Estimates from a network trained on simulations for real and hypothetical materials.

At the ML-DFT-r2SCAN level, the (331) surface of LiAuAl2 in Fm-3m shows a surface energy σ of 0.6 J/m2.